Calculated results with some random noise added

Within approximate HSE06, a nearest-neighbor pair of N substituting for O and Lu on the Hf site in monoclinic HfO2 (remark: the host may rearrange around Lu_Hf–N_O(+4); N_O(+5) may not be converged) is found to have a binding energy (positive if they attract) (Lu_Hf(-1) + N_O(+5) → Lu_Hf–N_O(+4)) of 1.31 eV.
Within approximate HSE06, a nearest-neighbor pair of a Zr_Al substitution and hafnium on the aluminum site in wurtzite AlN is found to have a binding energy (positive if they attract) (Hf_Al(+1) + Zr_Al(0) → Hf_Al–Zr_Al(+1)) of 0.42 eV.
A vacancy on the O sublattice and Sc occupying one Hf site side by side in HfZrO4 [Pc] (an ordered alloy) was studied in approximate HSE06, where its complex binding energy, Sc_Hf(-1) + v_O(0) → Sc_Hf–v_O(-1) equals -0.53 eV.
Within approximate HSE06, a nearest-neighbor pair of Si substituting for La and substitutional F on the O sublattice in hexagonal La2O3 [P-3m1] is found to have a complex binding energy for total charge +2 of 0.39 eV.
Zirconium at an aluminum site beside a F_O substitution in α-Al2O3 was studied in approximate HSE06, where its defect-pair binding energy for F_O(-1) + Zr_Al(0) → F_O–Zr_Al(-1) equals 2.32 eV.
Within approximate HSE06, the nearest-neighbour configuration of As substituting for Ge and the Si_Ge substitutional defect in diamond-cubic Ge is found to have a binding energy of the +1 complex of 0.22 eV.
Within approximate HSE06, fluorine in place of one oxygen atom next to a vacancy on the oxygen site in monoclinic ZrO2 is found to have a binding energy (positive if they attract) (between neutral defects) of 0.11 eV.
Within approximate HSE06, P on N's site next to interstitial N in wurtzite GaN [P63mc] is found to have a binding energy with pair and constituents neutral of 0.84 eV.
Within approximate DFT-HSE06, a phosphorus substitutional on silicon neighboring a vanadium substitutional on silicon in 4H-SiC is found to have a binding energy of the complex ((P(Si)-vanadium(Si))⁰ formed from P(Si)⁺ + vanadium(Si)⁻, isolated defects minus complex) of 0.56 eV.
O on the As sublattice in the first coordination shell of the Cu-on-Ga substitution in zinc-blende GaAs was studied in approximate HSE06, where its binding energy with the Fermi level at mid-gap equals 1.13 eV.
Within approximate HSE06, the H_i-O_i complex in α-quartz SiO2 is found to have a charge-neutral pair binding energy of 3.7 eV.
The Ti_Ga-V_O pair in β-Ga2O3 [C2/m] was studied in approximate HSE06, where its charge-conserving binding energy for Ti_Ga(0) + v_O(0) → Ti_Ga–v_O(0) equals 0.02 eV.